Estimated by a model fitted to DFT

* tetragonal PdHg(101) with a tetragonal Mo$_3$B$_2$(100) overlayer: estimated r2SCAN+rVV10 ideal work of separation 3.03 J m⁻²
* tetragonal FePd(101) with a tetragonal CoPt(101) overlayer: estimated r2SCAN+rVV10 ideal work of separation 3.93 J m⁻²
* C2/m Ta2Te3(20-1) on Cmcm Nb2B3(010): estimated r2SCAN+rVV10 ideal work of separation 1.6 J m⁻²
* tetragonal Sn(110) with a cubic Co$_2$MnSi(110) overlayer: estimated r2SCAN+rVV10 ideal work of separation 2.36 J m⁻²
* hcp Lu(0001) with a hexagonal LaCu$_2$(0001) overlayer: estimated r2SCAN+rVV10 ideal work of separation 3.2 J m⁻²
* Cu(111) on Al-terminated AlB$_2$(0001): estimated r2SCAN+rVV10 (remark: this method has passed no lab check, and failed one on pairs that react) ideal work of separation 3.26 J m⁻²
* orthorhombic TlI(010) with an α-V$_3$S(110) overlayer: estimated r2SCAN+rVV10 (remark: this method failed a lab check: work of separation) ideal work of separation 0.75 J m⁻²
* trigonal MgI$_2$(0001) with a cubic Mo$_3$Ga(111) overlayer: estimated r2SCAN+rVV10 (remark: this method failed a lab check: work of separation) ideal work of separation 0.78 J m⁻²
* cubic BaF$_2$(111) with a cubic Cu$_3$Au(110) overlayer: estimated r2SCAN+rVV10 (remark: this method failed a lab check: work of separation) ideal work of separation 0.69 J m⁻²
* P63/mmc Ti3AlC2(0001) on F-43m AlP(110): estimated r2SCAN+rVV10 (remark: this method failed a lab check: work of separation) ideal work of separation 2.98 J m⁻²
* R-3m Bi(0001) on P-3m1 Nd2O3(0001): estimated r2SCAN+rVV10 (remark: this method failed a lab check: work of separation) ideal work of separation 0.32 J m⁻²
* P4/nmm PrOCl(001) on P42/nmc ZrO2(100): estimated r2SCAN+rVV10 ideal work of separation 0.41 J m⁻²
* monoclinic MgGeO$_3$(11$\bar{1}$) with a trigonal La$_2$O$_3$(0001) overlayer: estimated r2SCAN+rVV10 ideal work of separation 1.36 J m⁻²
* trigonal SrSb$_2$O$_6$(10$\bar{1}$2) with an orthorhombic CaTiO$_3$(010) overlayer: estimated r2SCAN+rVV10 ideal work of separation 1.39 J m⁻²
* monoclinic TaON(100) with a monoclinic ZrS$_3$(001) overlayer: estimated r2SCAN+rVV10 ideal work of separation 0.31 J m⁻²
* cubic VN(100) with a rock-salt NdSb(100) overlayer: estimated r2SCAN+rVV10 ideal work of separation 1.22 J m⁻²
* cubic Ba$_3$SnO(100) with a fcc Au(100) overlayer: estimated r2SCAN+rVV10 ideal work of separation 1.98 J m⁻²
* tetragonal LaOCl(001) with a cubic Ir(111) overlayer: estimated r2SCAN+rVV10 (remark: this method failed a lab check: work of separation) ideal work of separation 0.64 J m⁻²
* Pnnm Ti2Se(010) on P-3m1 HfTe2(0001): estimated r2SCAN+rVV10 ideal work of separation 1.08 J m⁻²
* half-Heusler YNiSb(110) with a rhombohedral AgInO$_2$(01$\bar{1}$2) overlayer: estimated r2SCAN+rVV10 ideal work of separation 1.49 J m⁻²
* P6/mmm MgB2(0001) on P4/mmm NbIr(110): estimated r2SCAN+rVV10 ideal work of separation 5.61 J m⁻²
* B$_{27}$-TiB(001) with a L21 Co$_2$FeAl(100) overlayer: estimated r2SCAN+rVV10 ideal work of separation 4.63 J m⁻²
* cubic InAs(100) with a cubic TaIr$_3$(100) overlayer: estimated r2SCAN+rVV10 (remark: this method failed a lab check: work of separation) ideal work of separation 3.32 J m⁻²
* Fm-3m Co2MnSi(111) on I4/mcm Hf2Ge(112): estimated r2SCAN+rVV10 ideal work of separation 4.11 J m⁻²